| compound | space group | case | method | result |
|---|---|---|---|---|
| La$_{6}$NiRhIr$_{2}$ | R3 | - | ML-r2SCAN meta-GGA | bulk modulus 48.3 GPa |
| BaMgIn | P4/nmm | (103) surface | ML-r2SCAN meta-GGA | work function 2.98 eV |